Estimates for ideal, clean interfaces

[surrogate r2SCAN+rVV10] Im-3m Na(110) on R-3c LaAlO3(11-20) (remark: this method failed a lab check: work of separation): work of separation per unit area = 0.7 J m⁻²
[surrogate r2SCAN+rVV10] FePt(001)/FeAs2(101) interface (remark: this method failed a lab check: work of separation): work of separation per unit area = 3.29 J m⁻²
[surrogate r2SCAN+rVV10] Zr(0001)/Al4C3(0001) interface (remark: this method failed a lab check: work of separation): work of separation per unit area = 3.04 J m⁻²
[surrogate r2SCAN+rVV10] Pm-3m PdCu3(111) on F-43m BP(110) (remark: this method failed a lab check: work of separation): work of separation per unit area = 2.55 J m⁻²
[surrogate r2SCAN+rVV10] P63/mmc K3Sb(10-10) on Pnma LaYO3(110): work of separation per unit area = 0.75 J m⁻²
[surrogate r2SCAN+rVV10] ScPt(110)/Ni(110) interface: work of separation per unit area = 3.55 J m⁻²
[surrogate r2SCAN+rVV10] Pm-3m TbMg(100) on Pbam Ru5Si3(110): work of separation per unit area = 3.92 J m⁻²
[surrogate r2SCAN+rVV10] Pt(001) on SnO2(110) (rutile structure) (remark: this method failed a lab check: a work of adhesion's change between two substrates): interface separation energy = 1.73 J m⁻²